# Output of a DFT surrogate for materials that may not exist (not simulated directly)

We ran ML-r2SCAN with HSE06 band edges on P on O's site in InNbO4 [P2/c] (in the growth that favours it most) (remark: further charges may be stable) and found that its formation energy with Fermi level in mid gap is 3.05 eV.